Estimates for ideal, clean interfaces

CoSi(110) (P213) with a HfB2(10-11) (P6/mmm) overlayer was studied in ML-estimated r2SCAN+rVV10, where its ideal work of separation (W_sep) equals 3.21 J/m^2.
Within ML-estimated r2SCAN+rVV10, Pt3Si(10-1) (C2/m) with a PtSi(101) (Pnma) overlayer is found to have an ideal work of separation (W_sep) of 3.03 J/m^2.
Within ML-estimated r2SCAN+rVV10, I-43d Sc4C3(100) on Fm-3m NaI(100) is found to have an ideal work of separation (W_sep) of 0.6 J/m^2.
Within ML-estimated r2SCAN+rVV10, Rb2Se(111) (Fm-3m) with a TbAs(100) (Fm-3m) overlayer (remark: this method failed a lab check: work of separation) is found to have an ideal work of separation (W_sep) of 0.37 J/m^2.
Within ML-estimated r2SCAN+rVV10, AgInTe2(001) (I-42d) with an ErAs(100) (Fm-3m) overlayer (remark: this method failed a lab check: work of separation) is found to have an ideal work of separation (W_sep) of 0.66 J/m^2.
Ca4P2O(110) (I4/mmm) with a Mg(10-11) (P63/mmc) overlayer was studied in ML-estimated r2SCAN+rVV10 (remark: this method failed a lab check: work of separation), where its ideal work of separation (W_sep) equals 0.7 J/m^2.
Bi2O2Te(112) (I4/mmm) with a Ru(10-10) (P63/mmc) overlayer was studied in ML-estimated r2SCAN+rVV10 (remark: this method failed a lab check: work of separation), where its ideal work of separation (W_sep) equals 1.94 J/m^2.
Cr3C2(100) (Pnma) with a ScNi2(110) (Fd-3m) overlayer was studied in ML-estimated r2SCAN+rVV10, where its ideal work of separation (W_sep) equals 4.32 J/m^2.
Within ML-estimated r2SCAN+rVV10, KBr(100) (Fm-3m) with a ScRh3(111) (Pm-3m) overlayer (remark: this method failed a lab check: work of separation) is found to have an ideal work of separation (W_sep) of 0.61 J/m^2.
P63/mmc Re(10-10) on P3121 BeF2(10-11) was studied in ML-estimated r2SCAN+rVV10 (remark: this method failed a lab check: work of separation), where its ideal work of separation (W_sep) equals 0.74 J/m^2.
BaGeF6(01-12) (R-3m) with a Cu6Sn5(100) (C2/c) overlayer was studied in ML-estimated r2SCAN+rVV10 (remark: this method failed a lab check: work of separation), where its ideal work of separation (W_sep) equals 0.46 J/m^2.
Within ML-estimated r2SCAN+rVV10, AgMg(110) on a LaGaO3(120) substrate (remark: this method failed a lab check: a work of adhesion's change between two substrates) is found to have a separation work of 1.27 J/m^2.
Within ML-estimated r2SCAN+rVV10, GdVO4(100) (I41/amd) with a HfRu(110) (Pm-3m) overlayer (remark: this method failed a lab check: work of separation) is found to have an ideal work of separation (W_sep) of 2.01 J/m^2.
Within ML-estimated r2SCAN+rVV10, P63/mmc Mo2GaC(0001) on Fm-3m Ni(110) is found to have an ideal work of separation (W_sep) of 4.96 J/m^2.
CuAu3(100) (Pm-3m) with a BaPd(010) (Cmcm) overlayer was studied in ML-estimated r2SCAN+rVV10, where its ideal work of separation (W_sep) equals 1.94 J/m^2.
P63/mmc Lu(10-11) on Pnnm CaBr2(100) was studied in ML-estimated r2SCAN+rVV10 (remark: this method failed a lab check: work of separation), where its ideal work of separation (W_sep) equals 0.8 J/m^2.